Estimated by a model fitted to DFT

cubic Si(111)/rhombohedral CrCl3(0001) stack | ML-r²SCAN+rVV10 | work of separation (WoS) 0.29 J m⁻²
orthorhombic ZrPtGe(001)/monoclinic MgGeO3(11-1) stack | ML-r²SCAN+rVV10 (remark: this method failed a lab check: work of separation) | work of separation (WoS) 1.92 J m⁻²
tetragonal Pd4Se(100)/hexagonal ZrB2(11-20) stack | ML-r²SCAN+rVV10 | work of separation (WoS) 4.39 J m⁻²
cubic TbHg(100)/tetragonal Mo2B(101) stack | ML-r²SCAN+rVV10 | work of separation (WoS) 3.76 J m⁻²
film of Sb(0001) on HfO2(100) (polar orthorhombic hafnia type) | ML-r²SCAN+rVV10 (remark: this method failed a lab check: a work of adhesion's change between two substrates) | interfacial cleavage energy 0.36 J m⁻²
cubic HfIr3(100)/tetragonal KGa3(112) stack | ML-r²SCAN+rVV10 (remark: this method failed a lab check: work of separation) | work of separation (WoS) 3.7 J m⁻²
orthorhombic YSi(001)/triclinic HfZrO4(001) [baddeleyite (001)] stack | ML-r²SCAN+rVV10 (remark: this method failed a lab check: work of separation) | work of separation (WoS) 1.76 J m⁻²
P63/mcm Zr5Ge3(0001) on Fm-3m PtIn2(111) | ML-r²SCAN+rVV10 | work of separation (WoS) 3.01 J m⁻²
Pm-3n Nb3Au(110) on Pnma ZrPtGe(100) | ML-r²SCAN+rVV10 | work of separation (WoS) 4.25 J m⁻²
orthorhombic YGe3(010)/hexagonal ZrTe(10-11) stack | ML-r²SCAN+rVV10 | work of separation (WoS) 2.42 J m⁻²
monoclinic AlNbO4(001)/orthorhombic V2MoO8(010) stack | ML-r²SCAN+rVV10 | work of separation (WoS) 1.43 J m⁻²
R-3m KHoS2(10-14) on P63/mmc YSF(10-10) | ML-r²SCAN+rVV10 | work of separation (WoS) 0.53 J m⁻²
hexagonal Pr(0001)/orthorhombic Y3TaO7(110) stack | ML-r²SCAN+rVV10 (remark: this method failed a lab check: work of separation) | work of separation (WoS) 1.85 J m⁻²
trigonal MgO2H2(0001)/orthorhombic BaSiO3(001) stack | ML-r²SCAN+rVV10 | work of separation (WoS) 0.71 J m⁻²
cubic ThN(100)/orthorhombic SrNbO3(101) stack | ML-r²SCAN+rVV10 | work of separation (WoS) 2.31 J m⁻²
tetragonal TiH2(112)/cubic YNiBi(100) stack | ML-r²SCAN+rVV10 (remark: this method failed a lab check: work of separation) | work of separation (WoS) 2.11 J m⁻²
Pm-3m ScRh3(110) on Im-3m V(110) | ML-r²SCAN+rVV10 | work of separation (WoS) 5.36 J m⁻²
cubic Cs(111)/hexagonal TaS2(0001) stack | ML-r²SCAN+rVV10 | work of separation (WoS) 1.35 J m⁻²
hexagonal YGa2(0001)/rhombohedral YOF(0001) stack | ML-r²SCAN+rVV10 (remark: this method failed a lab check: work of separation) | work of separation (WoS) 0.83 J m⁻²
cubic ScPt(110)/TiO2(101) [P4_2/mnm] stack | ML-r²SCAN+rVV10 (remark: this method failed a lab check: work of separation) | work of separation (WoS) 2.34 J m⁻²
monoclinic YTaO4(010)/orthorhombic ScAlO3(001) stack | ML-r²SCAN+rVV10 | work of separation (WoS) 1.56 J m⁻²
tetragonal CoGa3(111)/cubic SnTe(111) stack | ML-r²SCAN+rVV10 (remark: this method failed a lab check: work of separation) | work of separation (WoS) 1.12 J m⁻²
cubic VTc(100)/cubic Sc2O3(100) stack | ML-r²SCAN+rVV10 (remark: this method failed a lab check: work of separation) | work of separation (WoS) 1.73 J m⁻²
orthorhombic CuTe(001)/cubic BeSe(110) stack | ML-r²SCAN+rVV10 (remark: this method failed a lab check: work of separation) | work of separation (WoS) 0.21 J m⁻²